Within ML-r²SCAN, a neutral O vacancy in Eu2ZrNb2O7 [P4mm] (O-rich) is found to have an energy of formation of 6.1 eV.

Within ML-r²SCAN, a neutral N vacancy in Ca2SnGeN4 [Pmn2_1] (N-rich) is found to have an energy of formation of 1.6 eV.

A neutral S vacancy in Rh4O2S [R-3m] (S-rich) was studied in ML-r²SCAN+rVV10, where its energy of formation equals 3.0 eV.

A neutral O vacancy in SrNiGe2O6 [C2/c] (O-rich) was studied in ML-r²SCAN+U, where its energy of formation equals 3.6 eV.